# Values estimated by a neural network for real and hypothetical materials

Formula	Space group	Theory	Remark	Result
Ge2TeO(001) surface	P2_1/m	ML-r²SCAN+rVV10	-	ionization potential (IP) 4.63 eV
CaSO4(010)/hexagonal MoTe2(0001)	-	ML-r²SCAN+rVV10 with HSE06 band edges	-	band offset VBM(film) − VBM(substrate) -3.52 eV
amorphous Si0.49Y0.31Al0.2O1.75	-	an ML model of a learned potential	-	ρ 3.32 g/cm3
Ta-terminated TaN(10−11) (tungsten carbide type) covered by Li(110)	-	ML-r²SCAN+rVV10	this method failed a lab check	work of separation 2.24 J/m²